Machine-learning estimates, not calculations

1. film of tetragonal Nb₃B₂(100) on cubic GaSb(110): ML-predicted r2SCAN+rVV10 (remark: this method failed a lab check: work of separation) work of separation 2.57 J/m²
2. film of orthorhombic PdS₂(001) on PuBr3-type DyCl₃(001): ML-predicted r2SCAN+rVV10 work of separation 0.18 J/m²